Approximate values from a learned model for real and hypothetical materials

Compound; Symmetry; Theory; ρλ product along the best axis [×10⁻¹⁶ Ω m²]
Ti3PN2; P6_3/mmc, hexagonal; ML-r²SCAN; 9.9
intermetallic La2Pd3Ta4Ga; P-4m2, tetragonal; ML-r²SCAN; 13.2